{"formula": "MgZn3Pt8Pb", "sg": "P1, triclinic", "xc": "ML-r2SCAN+rVV10", "predicted energy band gap [eV]": 0.0}
{"formula": "Y2Pt2Se7", "sg": "Fd-3m, cubic", "xc": "ML-r²SCAN", "predicted energy band gap [eV]": 0.3}
{"formula": "SrPtAl2Ge", "sg": "I4mm, tetragonal", "xc": "ML-r²SCAN", "predicted energy band gap [eV]": 0.0}
{"formula": "W2RhPt2", "sg": "C2/m, monoclinic", "xc": "ML-r²SCAN", "predicted energy band gap [eV]": 0.0}
{"formula": "BaCdSiS4", "sg": "P1, triclinic", "xc": "ML-r2SCAN+rVV10", "predicted energy band gap [eV]": 3.1}
{"formula": "B10O9N4", "sg": "P-6", "xc": "ML-r²SCAN", "predicted energy band gap [eV]": 5.1}
{"formula": "Ti9SnSi2C6", "sg": "P-3m1, trigonal", "xc": "ML-r²SCAN", "predicted energy band gap [eV]": 0.0}
{"formula": "RbTiHgO3", "sg": "Pmmn, orthorhombic", "xc": "ML-r²SCAN", "predicted energy band gap [eV]": 2.3}